Machine-learning estimates for possibly hypothetical materials.

crystal & space group & method & interband ε2 (0.75 eV) \\
\hline
BaTaAs & I4/mmm & ML-DFT-r2SCAN & 15.2 \\
Ca3Pd4As4 & Immm & ML-DFT-r2SCAN & 25.1 \\
VPd14Ga & P4/mmm & ML-DFT-r2SCAN & 84 \\
Mg4LaZn & I422 & ML-DFT-r2SCAN & 66 \\
CaCuAgZn2 & I-4m2 & ML-DFT-r2SCAN & 50.4 \\
W7Si3 & I422 & ML-DFT-r2SCAN & 66 \\
Mn2SbInC & R3m & ML-DFT-r2SCAN & 40.4 \\
La3Pt2Al3 & P-62m & ML-DFT-r2SCAN & 55 \\
V3Si6Tc & P212121 & ML-DFT-r2SCAN & 21.1 \\
Y2Co3Ga9 & Cmcm & ML-DFT-r2SCAN & 22.0 \\
Pt8In2Ge & C2/m & ML-DFT-r2SCAN & 56 \\
Tb2In20Ga15Cu8Rh3 & P-6m2 & ML-DFT-r2SCAN & 91 \\
SrAgAl & P-62m & ML-DFT-r2SCAN & 42.5 \\
MoNi2Au & P4/mmm & ML-DFT-r2SCAN & 61 \\
Zr5Sn2 & Ibam & ML-DFT-r2SCAN & 51 \\
Tl2Ga4Sn & Cmmm & ML-DFT-r2SCAN & 121 \\